Machine-learning estimates, not calculations

HfO2 (Pca2_1), complex of a lithium dopant on a hafnium site and a lutetium dopant on a hafnium site | surrogate hybrid DFT (HSE06) | E_bind for (Li(Hf)–Lu(Hf))^{×} from Li(Hf)^{•} + Lu(Hf)′ (energy released on pairing): 0.96 eV
bixbyite In2O3 (Ia-3), complex of a gallium dopant on an oxygen site and a beryllium interstitial | ML-hybrid DFT (HSE06) | E_bind for (Ga(O)–Be(i))^{•••} from Ga(O)^{•} + Be(i)^{••} (energy released on pairing): -0.21 eV
rutile TiO2 (P42/mnm), Se on O's site next to interstitial N | estimated hybrid DFT (HSE06) | E_bind for neutral pair from neutral constituents (energy released on pairing): -0.06 eV
cubic BAs, complex of an aluminum dopant on a boron site and antisite arsenic on the boron sublattice | ML-hybrid DFT (HSE06) | E_bind for EF at midgap (energy released on pairing): 0.03 eV
2H-MoS2, complex of a rhenium dopant on a molybdenum site and an oxygen interstitial | ML-estimated hybrid DFT (HSE06) | E_bind for (Re(Mo)–O(i))^{•} from Re(Mo)^{•} + O(i)^{×} (energy released on pairing): 0.06 eV
4H-SiC (P63mc), interstitial H next to interstitial Na | ML-hybrid DFT (HSE06) | E_bind for (H(i)–Na(i))^{×} from H(i)′ + Na(i)^{•} (energy released on pairing): 0.9 eV
zinc-blende GaAs (F-43m), Li on Ga's site next to a vacancy of As | ML-predicted hybrid DFT (HSE06) | E_bind for EF at midgap (energy released on pairing): 1.41 eV
rhombohedral LaAlO3 (R-3c), complex of a sodium dopant on a lanthanum site and a chromium interstitial | estimated hybrid DFT (HSE06) | E_bind for (Na(La)–Cr(i))′ from Na(La)′′ + Cr(i)^{•} (energy released on pairing): 1.02 eV
wurtzite AlN (P6_3mc), complex of an iron dopant on an aluminum site and a scandium dopant on an aluminum site | ML-hybrid DFT (HSE06) | E_bind for (Fe(Al)–Sc(Al))^{•} from Fe(Al)^{•} + Sc(Al)^{×} (energy released on pairing): 0.12 eV
diamond cubic Si (Fd-3m), complex of a substitutional titanium impurity and a copper interstitial | ML-predicted hybrid DFT (HSE06) | E_bind for (Ti(Si)–Cu(i))^{×} from Ti(Si)^{×} + Cu(i)^{×} (energy released on pairing): 0.29 eV
InGaZnO4 (P2/m), Al on Ga's site next to Lu on Ga's site, an ordered alloy | estimated hybrid DFT (HSE06) | E_bind for EF at midgap (energy released on pairing): 0.05 eV
α-Al2O3, complex of a gallium dopant on an aluminum site and a nitrogen dopant on an oxygen site | ML-predicted hybrid DFT (HSE06) | E_bind for (Ga(Al)–N(O))^{•} from Ga(Al)^{×} + N(O)^{•} (energy released on pairing): 0.21 eV
CuAu-I ordered InGaAs2 (P-4m2), complex of a copper dopant on an indium site and a sodium dopant on a gallium site, ordered alloy | surrogate hybrid DFT (HSE06) | E_bind for (Cu(In)–Na(Ga))^{×} from Cu(In)^{×} + Na(Ga)^{×} (energy released on pairing): 0.67 eV
HfZrO4 (Pc), complex of a nitrogen dopant on an oxygen site and a silicon dopant on a zirconium site, ordered alloy | estimated hybrid DFT (HSE06) | E_bind for neutral pair from neutral constituents (energy released on pairing): 0.67 eV
wurtzite ZnO (P63mc), Ag on Zn's site next to a vacancy of O | ML-predicted hybrid DFT (HSE06) | E_bind for neutral pair from neutral constituents (energy released on pairing): 1.59 eV
2H-WS2 (P63/mmc), Mg on W's site next to a vacancy of S | surrogate hybrid DFT (HSE06) | E_bind for (Mg(W)–V(S))′ from Mg(W)′ + V(S)^{×} (energy released on pairing): 1.09 eV